Task: estimate the ML-r²SCAN+rVV10 result for the (010) face of monoclinic LiCrGe₂O₆ (C2/c).
Answer: surface energy γ 1.24 J/m^2

Task: estimate the ML-HSE06 result for orthorhombic Li₈Ge₁₂Te₃Mo₆S₃₁ (P222₁).
Answer: predicted bandgap energy 1.67 eV

Q: What does ML-r2SCAN give for orthorhombic Sr₉LaNi₅O₂₀ (Imm2)?
A: The bulk modulus B is 126 GPa.

Task: estimate the ML-r2SCAN result for crystalline Sc/amorphous ZrO₂ (remark: a learned potential made the glass).
Answer: work of adhesion W_ad for rigid separation 5.22 J/m^2